Estimates from a network trained on simulations for materials that may not exist (not simulated directly):

1. Ba$_{2}$IrAgN(001) (No. 115): ML-r2SCAN+rVV10 surface energy 0.81 J/m²
2. Zr2AsTe2 (P-3m1): ML-DFT-r2SCAN estimated band gap 0.00 eV
3. SrCa$_{2}$IrO$_{6}$ (No. 14): ML-DFT-r2SCAN estimated band gap 0.84 eV
4. Nb$_{3}$Fe$_{5}$Ge$_{3}$Ir$_{5}$Rh$_{8}$ (No. 164): ML-DFT-r2SCAN estimated band gap 0.00 eV
5. LaPSe$_{4}$ (No. 142): ML-DFT-r2SCAN hole mass 1.62 m_e
6. magnesium titanate (No. 2), Al incorporated on the Ti sublattice, defect formation energy minimized over growth conditions: ML-r2SCAN with HSE06 band edges (remark: further charges may be stable) formation energy with Fermi level in mid gap 0.55 eV
7. Mg7Ti (Fm-3m): ML-DFT-r2SCAN shear modulus 24.1 GPa
8. Al$_{3}$Tc/amorphous Al$_{2}$O$_{3}$ interface: ML-DFT-r2SCAN (remark: a learned potential made the glass) unrelaxed work of separation 1.56 J/m²